Machine-learning estimates, not calculations

Crystal; Functional; Remark; Work of separation [J/m2]
TaO2(100) on an Al6Ge5(10-11) substrate; ML-predicted r2SCAN+rVV10; this method failed a lab check: work of separation; 1.34